A fitted model's guesses for materials that may not exist (not calculations)

ML-r²SCAN run on rhombohedral Ag₂FO [R-3m] finished: Im ε_inter at ħω = 3 eV = 3.0
ML-r2SCAN+rVV10 with HSE06 band edges run on TaTe₂(20-1)/Cu₂CdSiSe₄(010) (remark: this method failed a lab check) finished: p-type SBH = 0.7 eV
ML-HSE06 run on orthorhombic Ba₂H₄Si [Imm2] finished: bandgap calculated with spin–orbit coupling (SOC) = 1.1 eV
ML-r2SCAN+rVV10, against HSE06's band edges run on zinc-blende beryllium telluride, substitutional arsenic impurity at the tellurium site (As_Te) finished: ionization energy of the deepest defect level, measured from the nearer band edge = 0.36 eV
ML-r²SCAN run on tetragonal C₂MnTiZr₁₂(103) [I-4m2] finished: average surface stress (f_xx + f_yy)/2 (positive in tension) = 1.5 N/m
ML-r²SCAN run on tetragonal Al₇Au₈Bi₄Ni₂Sc₆ [P-4m2], neutral missing aluminum atom (v_Al), μ_Al at the Al-rich limit finished: formation energy before relaxation = 2.2 eV
ML-r2SCAN+rVV10 run on monoclinic C₁₀H₁₆ClLiN₄S₂ [C2/c] finished: estimated lowest direct bandgap = 3.5 eV
ML-r²SCAN run on monoclinic Au₆Ba₂GeSb [C2/m] finished: solar absorptance of an opaque sample = 38 %